# Machine-learning estimates for known or invented materials

Within ML-r2SCAN+rVV10, Rb3K2SnP3 (P21/c) is found to have a shear modulus of 10.4 GPa.
Within ML-r2SCAN+rVV10 with HSE06 band edges, P-6m2 TaN (10-10)/P-3m1 AgScSe2 (10-12) (remark: this method failed a lab check) is found to have an electron barrier of 1.13 eV.
Within ML-DFT-r2SCAN, YIr on InAlAs2(001) is found to have an interface energy of -0.26 J/m².
Within ML-r2SCAN+rVV10, P63mc MgTe(10-10) on Pnma Cs2S(101) (remark: this method failed a lab check) is found to have a work of separation of 0.52 J/m².
Silicon substituting for phosphorus (Si_P) in CaMg5P4 (P-3m1) was studied in ML-r2SCAN with HSE06 band edges (remark: further charges may be stable), where its transition level above valence band (0/-1) equals 0.51 eV.
LiInF6 (R-3) was studied in ML-DFT-r2SCAN, where its static permittivity equals 6.6.
Within ML-DFT-r2SCAN, HfTi2Sb (Cmcm) is found to have a shear modulus of 53 GPa.
Within ML-DFT-r2SCAN, Fe3Si8 (C2/m) is found to have a plasma frequency of 1.91 eV.
Within ML-r2SCAN+rVV10, a-AlBON (37.9 at.% Al, 9.5 at.% B, 15.8 at.% O and 36.8 at.% N) (remark: a learned potential made the glass) is found to have a Young's modulus of 206 GPa.
Within ML-r2SCAN+rVV10, amorphous silicon aluminum zirconium oxide (Al/(Si+Al+Zr) = 0.19, Zr/(Si+Al+Zr) = 0.18) (remark: a learned potential made the glass) is found to have a density of 2.84 g/cm³.
ThAg7IrPd8 (P63/mmc) was studied in ML-DFT-r2SCAN, where its plasma frequency equals 3.52 eV.
the Nb3Sn–GaSb (110) interface was studied in ML-DFT-r2SCAN, where its interface energy equals 0.70 J/m².